CaF2 (Fm-3m), interstitial Cu by ML-HSE06 (remark: further charges may be stable) → (+1/0) level relative to the valence band maximum 7.48 eV